Estimates from a network trained on simulations:

(11-20)-oriented F3 S1 Sr3 surface in R-3 | ML-r²SCAN | E_surf 0.49 J/m2
Fm-3m Pt(100) on Fm-3m Ir(100), fit 4 | ML-r²SCAN+rVV10 (remark: this method failed a lab check) | work of separation W_sep 5.70 J/m2
amorphous Hf50Ta40Ba10 oxide | ML-r²SCAN+rVV10 (remark: a learned potential made the glass) | formation energy per atom (E_form) -3.42 eV per atom
YZn6In in P-4b2 | ML-r²SCAN, quasi-harmonic to first order | r²SCAN orientation-averaged coefficient of linear thermal expansion at 300 K 19.0 ppm/°C
As2 Ge1 Nb5 in I4/mcm | ML-r²SCAN+rVV10 | shear modulus μ 102 GPa
crystalline Ru3Al on amorphous ZrO2 | ML-r²SCAN (remark: a learned potential made the glass) | ideal work of separation with unrelaxed surfaces 1.95 J/m2
As2 Si1 Zn1 in I-42d, P-for-Si substitution (P(Si)), optimal growth conditions for forming the defect | ML-r²SCAN with HSE06 band edges (remark: further charges may be stable) | formation energy with the Fermi level at midgap 1.14 eV
Ba1 Hf1 O8 P2 in C2/m | ML-HSE06 | predicted band gap 6.76 eV
amorphous N0.8Si0.2O1.6 on GaN | ML-r²SCAN with hybrid band edges (remark: a learned potential made the glass; this method failed a lab check) | conduction band offset E_c(insulator) − E_c(semiconductor) 2.66 eV
Ca1 Fe3 Te4 in Cm | ML-r²SCAN | bulk modulus 28.1 GPa
Ru1 Se2 in Pa-3, Br-for-Se substitution (Br(Se)), optimal growth conditions for forming the defect | ML-r²SCAN with HSE06 band edges (remark: further charges may be stable) | formation energy with the Fermi level at midgap 0.86 eV
Ge3O5F in P-1 | ML-r²SCAN+U and HSE06 | high-frequency dielectric constant ε_∞ 3.62
a-As0.17Sb0.06Se0.44S0.33 | ML-r²SCAN+D3 (remark: a learned potential made the glass) | formation energy per atom (ΔE_f) 0.01 eV per atom
MoSi2(110) contact to CdF2(111) | ML-r²SCAN+rVV10 with HSE06 band edges (remark: this method failed a lab check) | Φ_Bn 0.28 eV
Mg2Ge(110)/TiO2(101) (I4_1/amd) | ML-r²SCAN+rVV10 with HSE06 band edges | valence band offset E_v(film) − E_v(substrate) 3.44 eV
Ge1 N1 O7 Ru1 Sr1 in P31m | ML-r²SCAN | predicted band gap 0.89 eV
ScTi3Cl4 in Pm-3m, (100) surface | ML-RPBE | RPBE adsorption energy of H -0.28 eV
Y11AlF36 in P1 | ML-r²SCAN | hole effective mass 15.2 m₀
a-Ta0.39Nb0.23Hf0.22Ti0.16O2.31 | ML-r²SCAN+rVV10 (remark: a learned potential made the glass) | density 6.61 g cm⁻³
CaSc4Fe2NiPd2O15 in P21/c, (10-1) surface, from the bulk band edges | ML-HSE06 | ionization energy 6.25 eV
film of cubic LaAlO3(110) on ZnGa2O4(110) | ML-r²SCAN+rVV10 (remark: this method failed a lab check) | work of separation W_sep 2.95 J/m2
HgGa4P4Se in R3m, La on Hg's site, in the growth that favours it most | ML-r²SCAN with HSE06 band edges (remark: further charges may be stable) | formation energy with the Fermi level at midgap 2.20 eV
Ga2 La1 Li3 in C2/m | ML-r²SCAN | resistivity ρ at 300 K 77 μΩ-cm
film of BaS3(001) on YScO3(001) | ML-r²SCAN+rVV10 (remark: this method failed a lab check) | work of separation W_sep 0.89 J/m2
B1 Cl1 O1 in P2_1/c | ML-r²SCAN | conduction-band effective mass 1.29 m₀
(110)-oriented Ga1 Rb1 Te2 surface in C2/c | ML-r²SCAN+rVV10 | E_surf 0.23 J/m2
(110)-oriented Mg1 S1 surface in F-43m | ML-r²SCAN | E_surf 0.68 J/m2
TaMoN/Si(001), with Pt segregation | ML-r²SCAN | interfacial energy 0.23 J/m2
Gd1 O6 Sc1 Te1 in P4_2mc, neutral O vacancy (V(O)), O-rich chemical potentials | ML-r²SCAN | ΔE_f 3.09 eV
Ag1 Bi9 Li26 in P6_3/mcm | ML-r²SCAN+rVV10, quasi-harmonic to first order | r²SCAN orientation-averaged coefficient of linear thermal expansion at 300 K 23.3 ppm/°C
(0001)-oriented Be2 C3 Ti2 surface in P6_3/mmc | ML-r²SCAN | E_surf 1.74 J/m2
AlAsO4(0001)/Sr2NI(0001) | ML-r²SCAN+rVV10 with HSE06 band edges | valence band offset E_v(film) − E_v(substrate) -3.26 eV